A fitted model's guesses for known or invented materials (not simulated directly).

1. amorphous Fe55Si45 oxide: ML-r2SCAN meta-GGA (remark: a learned potential made the glass) static relative permittivity εr 7.6
2. Li2NbF4 in Imma: ML-r²SCAN+U bulk modulus B0 50.7 GPa
3. a-ZrO2 with a crystalline Zr3HfN4 metal gate, with 2 O/nm² at the interface: ML-r2SCAN meta-GGA (remark: a learned potential made the glass; this method failed a lab check) eWF 3.57 eV
4. film of tetragonal MoB(001) on inverse perovskite K3AuO(110): ML-r²SCAN+rVV10 with HSE06 band edges (remark: this method failed a lab check) electron injection barrier 0.82 eV
5. amorphous Si59H41 at 2.096 g/cm³: ML-r2SCAN meta-GGA (remark: a learned potential made the glass) static relative permittivity εr 11.8
6. BaZnGaF7 in C2/c, no. 15: ML-r²SCAN+U bulk modulus B0 67 GPa
7. InCuGa3 in I-4m2, (112) surface: ML-r2SCAN meta-GGA E_vac − EF 4.25 eV
8. hexagonal SrAg5(0001)/orthorhombic Pt3Ge2(001) interface: ML-r²SCAN+rVV10 (remark: this method failed a lab check) work of separation 2.15 J m-2
9. In2Ti6N7 in R-3m, no. 166: ML-r2SCAN meta-GGA E_form -1.55 eV/atom
10. (0 1 1)-oriented NdZn4 surface in Cmcm, no. 63: ML-r2SCAN meta-GGA E_vac − EF 3.89 eV
11. amorphous H50Si21B26N3 at 2.142 g/cm³: ML-r2SCAN meta-GGA (remark: a learned potential made the glass) static relative permittivity εr 11.0
12. Rh3Te2 on an AlGaSb2(110) substrate: ML-r2SCAN meta-GGA interface energy per unit area -0.09 J m-2